Surrogate-model predictions

| crystal | method | work of separation [J/m²] |
|---|---|---|
| SrF$_{2}$(111)/GdNbO$_{4}$(010) | estimated r2SCAN+rVV10 | 0.99 |